Estimates, from a fitted model

Columns: ML-estimated highest phonon frequency [cm⁻¹]; ML-estimated elastic modulus [GPa]
Ca2 Ce1 N6 Ta2 | 838 220
Br1 Cu3 Se3 Sn1 | 233 50
Ag2 Cs2 Pd1 | 183 21
NaSbSeBr2 | 214 22
Pb2ZnTi2O7 [P-421m] | 830 100
F6 Fe1 Ni1 Rb1 | 610 69
CsWO3 | 585 200
Ag1 Co1 Cu1 F6 K1 | 547 57
C2 Hf3 P1 | 599 360
La0.75Nd2.25Mg2O7 | 666 200
Gd1 O3 Rh1 | 639 200
BaLa3I11 | 144 29
Dy1 O10 P3 Pb1 | 1184 90
Na0.94Rb0.06Cl | 185 34
Cs2 F6 Pb1 | 516 18
Bi2 O4 Zn1 | 628 74
Cs2AgIO4 | 695 24
Zn0.1Be0.9Al1.9917Cr0.0067Fe0.0016O4 | 922 360
Cs2 O3 Pt1 | 672 40
GaFeCuO4 [Fd-3m] | 696 180
As3 Cs2 Ho1 Mg2 | 285 42
In3SbAs2 | 215 65
Be1 Nb2 O9 Sr3 | 892 210
Cu1 P2 Se6 V1 | 521 38